Calculated results with some random noise added

1. SiC (silicon carbide) (P6_3mc), migration of the N_C–V_C pair, 4H, q = +2, unpaired electrons: 1: approximate HSE06 hybrid DFT migration barrier (within the (0 0 1) plane) 4.59 eV
2. HfO2 (hafnium oxide) (Pca2_1), migration of the N_O–V_O pair, polar orthorhombic, q = -1: approximate HSE06 hybrid DFT (remark: The program warned of excitonic_instability at the lowest form or on the highest hop, so an electronic state may not be the lowest; At the highest saddle the closed shell isn't the lowest electronic state; If the spin changes on the way, to 2 unpaired electrons, the barrier in HSE06 could be as low as 3.03 eV) migration barrier (along [0 0 1]) 2.97 eV